Rough figures, taken from calculations and perturbed at random

When Y on Zr's site next to a vacancy of O in Hf0.5Zr0.5O2 in hafnia's polar orthorhombic form, with Hf and Zr in alternate (001) planes is calculated with approximate HSE06, the +2/+1 level, VBM-referenced is 0.44 eV. We ran approximate HSE06 on a vacancy of Ca next to a vacancy of F in CaF2 [Fm-3m] and found that its binding energy for E_F pinned at mid-gap is 1.73 eV.